Machine-learning estimates, not calculations

crystal  method  work of separation [J/m²]
cubic YZn (111) on rhombohedral PdCoO2 (01-12)  estimated r²SCAN+rVV10  3